Neural-network predictions for known or invented materials (not first-principles results)

ML-r2SCAN meta-GGA run on TaV₃Te₄As₃PW₄ (Amm2, orthorhombic) finished: shear modulus = 44 GPa
ML-r2SCAN meta-GGA run on CaSc₄Ge₃ (112) surface (P4/mmm, tetragonal) finished: work function = 3.5 eV
ML-r2SCAN+rVV10 run on non-crystalline LaZrOx (La:Zr = 80:20) (remark: a learned potential made the glass) finished: formation energy = -3.7 eV/atom
ML-r2SCAN meta-GGA run on YMg2Au4Zn (R-3m), neutral Y vacancy, Y-rich finished: formation energy = 2.8 eV
ML-r2SCAN meta-GGA run on Rh host with As solute at T = 800 K finished: free energy of segregation to grain boundaries = -0.8 eV
ML-r2SCAN+U run on CaHf₆O₁₁ (P6₃/mmc, hexagonal) (remark: without LO-TO splitting) finished: highest zone-center phonon = 729 cm⁻¹
an ML model of the study of adsorption in HSE06 (starting from r2SCAN's structures) run on KEu(SO₄)₂ (111) surface (P1̄, triclinic) finished: adsorption energy of H2O by HSE06 = -0.8 eV
ML-r2SCAN with HSE06 band edges run on AlNbO4 (Pnc2), Nb on Al's site, in the growth that favours it most (remark: further charges may be stable) finished: formation energy with Fermi level in mid gap = -1.8 eV